Estimated by a model fitted to DFT

{"formula": "tetragonal Pd4Se(001)/hexagonal Mg(0001) interface", "xc": "estimated r2SCAN+rVV10", "work of separation (WoS) [J/m²]": 3.4}
{"formula": "cubic LaPd3(110)/hexagonal Ru2B3(10-10) interface", "xc": "estimated r2SCAN+rVV10", "work of separation (WoS) [J/m²]": 3.6}
{"formula": "Cu3Au(111) in contact with VN(110)", "xc": "estimated r2SCAN+rVV10", "remark": "this method has passed no lab check, and failed one on pairs that react", "interfacial cleavage energy [J/m²]": 2.7}
{"formula": "monoclinic Nb6C5(110)/orthorhombic RuB2(100) interface", "xc": "estimated r2SCAN+rVV10", "work of separation (WoS) [J/m²]": 3.7}
{"formula": "orthorhombic Hf3AlN(001)/orthorhombic SrSn(010) interface", "xc": "estimated r2SCAN+rVV10", "work of separation (WoS) [J/m²]": 1.3}
{"formula": "C2/m Pt3Si(11-1) on Fd-3m ZrW2(111)", "xc": "estimated r2SCAN+rVV10", "work of separation (WoS) [J/m²]": 5.7}
{"formula": "I4/mmm Pr2O2Te(103) on R-3m RbNdS2(10-14)", "xc": "estimated r2SCAN+rVV10", "work of separation (WoS) [J/m²]": 0.9}
{"formula": "B2 HoRh(111)/TiSi2-type RuAl2(101) interface", "xc": "estimated r2SCAN+rVV10", "remark": "this method failed a lab check: work of separation", "work of separation (WoS) [J/m²]": 3.5}
{"formula": "P6/mmm SrAg5(10-10) on P-3m1 Ge2As2Te5(0001)", "xc": "estimated r2SCAN+rVV10", "remark": "this method failed a lab check: work of separation", "work of separation (WoS) [J/m²]": 1.2}
{"formula": "hexagonal Dy(10-10)/tetragonal WB(001) interface", "xc": "estimated r2SCAN+rVV10", "work of separation (WoS) [J/m²]": 3.7}
{"formula": "hexagonal AuSn(10-10)/tetragonal Mn3Ga(001) interface", "xc": "estimated r2SCAN+rVV10", "work of separation (WoS) [J/m²]": 2.4}
{"formula": "Pm-3n Nb3Au(111) on Pnma PdGe(111)", "xc": "estimated r2SCAN+rVV10", "work of separation (WoS) [J/m²]": 3.5}
{"formula": "Pm-3m MgAu(111) on Cmcm AgCuS(001)", "xc": "estimated r2SCAN+rVV10", "remark": "this method failed a lab check: work of separation", "work of separation (WoS) [J/m²]": 2}
{"formula": "hexagonal Be(10-11)/tetragonal Nb3Si2(100) interface", "xc": "estimated r2SCAN+rVV10", "work of separation (WoS) [J/m²]": 3.5}
{"formula": "hexagonal Nd(0001)/B2 VTc(111) interface", "xc": "estimated r2SCAN+rVV10", "work of separation (WoS) [J/m²]": 3.5}
{"formula": "hexagonal Pt2Ge(10-10)/tetragonal Mo5Si3(100) interface", "xc": "estimated r2SCAN+rVV10", "work of separation (WoS) [J/m²]": 4.4}
{"formula": "hexagonal TiB2(0001)/orthorhombic CaTiO3(100) interface", "xc": "estimated r2SCAN+rVV10", "remark": "this method failed a lab check: work of separation", "work of separation (WoS) [J/m²]": 3.2}
{"formula": "cubic LaCd(110)/orthorhombic La3TaO7(001) interface", "xc": "estimated r2SCAN+rVV10", "remark": "this method failed a lab check: work of separation", "work of separation (WoS) [J/m²]": 2}
{"formula": "tetragonal CuInS2(101)/monoclinic LaVO4(011) interface", "xc": "estimated r2SCAN+rVV10", "work of separation (WoS) [J/m²]": 0.6}
{"formula": "tetragonal TaO2(100)/cubic HoTl(100) interface", "xc": "estimated r2SCAN+rVV10", "work of separation (WoS) [J/m²]": 2.4}
{"formula": "Pnma PbBr2(001) on R-3m SmSI(0001)", "xc": "estimated r2SCAN+rVV10", "work of separation (WoS) [J/m²]": 0.3}
{"formula": "hexagonal YB2(10-10)/fcc Cu(100) interface", "xc": "estimated r2SCAN+rVV10", "work of separation (WoS) [J/m²]": 4}
{"formula": "Fm-3m TiC(100) on P4/mmm TaRu(110)", "xc": "estimated r2SCAN+rVV10", "work of separation (WoS) [J/m²]": 3.8}
{"formula": "orthorhombic FeAl3Si2(110)/hexagonal C(0001) interface", "xc": "estimated r2SCAN+rVV10", "work of separation (WoS) [J/m²]": 0.3}